Surrogate-model predictions

Compound; Theory; Remark; Ideal work of separation [J/m2]
Pm-3m ThRh3(100) on P63mc CdS(10-10); ML-estimated r2SCAN+rVV10; this method failed a lab check: work of separation; 2.42
Si2N2O (100) with a FeNi (001) overlayer; ML-estimated r2SCAN+rVV10; this method failed a lab check: work of separation; 2.72
B13C2 (0001) with an Ir (111) overlayer; ML-estimated r2SCAN+rVV10; -; 5.6
HgI2 (001) with a VNi3 (101) overlayer; ML-estimated r2SCAN+rVV10; this method failed a lab check: work of separation; 2.17
Li2O (111) with a Zr3Te (101) overlayer; ML-estimated r2SCAN+rVV10; this method failed a lab check: work of separation; 0.94
Fm-3m Pt(110) on I-42d CuAlTe2(110); ML-estimated r2SCAN+rVV10; this method failed a lab check: work of separation; 2.54
Ru4Si3 (001) with a Cu3Al (021) overlayer; ML-estimated r2SCAN+rVV10; -; 4.05
NiBr2 (0001) with a ZnO (0001)A overlayer; ML-estimated r2SCAN+rVV10; -; 0.38